The numbers that follow are not calculations or measurements: all are machine-learned estimates of what the specified method would give. Some random noise has been added.

Estimated bulk-to-interface segregation energy for Pd3Pb on SiGe(001) with an interstitial Au atom at the interface (remark: an idealized interface) (surrogate r2SCAN): about -2.75 eV.
As for Al at an interstitial site at the plane of contact between Gd3Si5 (AlB2 type with ordered vacancies) and Ge(001) (remark: an idealized interface), the interfacial dopant segregation energy with surrogate r2SCAN comes out at -3.4 eV.
Modelling a single Ti interstitial at the junction of Ir and Si(111) (remark: an idealized interface) with surrogate r2SCAN, one finds that the dopant segregation energy is -2.5 eV.
Turning to an interstitial Al atom at the interface of Ge(111) with an overlayer of Pt (remark: an idealized interface), the surrogate r2SCAN segregation energy (dopant energy at the best interface site minus that inside the semiconductor) amounts to about -4.3 eV.
